Calculated results with some random noise added

Within approximate HSE06 hybrid DFT, a Sn dopant on a Hf site next to a Lu dopant on a Hf site in monoclinic HfO2 is found to have a transition level above valence band (0/-1) of 0.93 eV.
An Y dopant on a Zr site next to a Ti dopant on a Hf site in ordered Hf0.5Zr0.5O2 (Pc) (ordered alloy phase) was studied in approximate HSE06 hybrid DFT, where its binding energy (positive if they attract) (Ti_Hf(-2) + Y_Zr(-1) → Ti_Hf–Y_Zr(-3)) equals -0.33 eV.
Within approximate HSE06 hybrid DFT, Fe on Ga's site next to interstitial H in wurtzite GaN (P63mc) is found to have a binding energy (positive if they attract) (Fermi level at the valence band's top) of 0.32 eV.
Within approximate HSE06 hybrid DFT, H diffusing interstitially in 4H-SiC (P63mc) (charge state -1) is found to have a migration barrier (within the (0 0 1) plane) of 2.41 eV.